Estimates, from a fitted model

# ML-estimated elastic constant c11 [GPa]
Cd₀.₁₉Zn₀.₈₁TiO₃: 307
SiP₂O₆.₉₄S₀.₀₆ (P6₃/m): 167
ReTl₂Cl₆: 27.4
Zr₂Dy₂O₇: 313
Fe2.925Ca0.081Mg0.069Mn1.9Ge1.2Si1.8O12: 224
Mn0.1Al0.9: 155
In₀.₉₉Sc₀.₀₁CO₃: 197
W₂₉Ir₃Si₄B₁₀: 522